{"compound": "Y5AgHf4", "space_group": "P4/mmm", "method": "ML-r²SCAN", "C33 [GPa]": 97}
{"compound": "Ca4MnO5", "space_group": "I4", "method": "ML-r²SCAN", "C33 [GPa]": 227}
{"compound": "Mg3Al2Si4", "space_group": "C2/m", "method": "ML-r²SCAN", "C33 [GPa]": 116}
{"compound": "As8Se3", "space_group": "R-3m", "method": "ML-r²SCAN+rVV10", "C33 [GPa]": 27}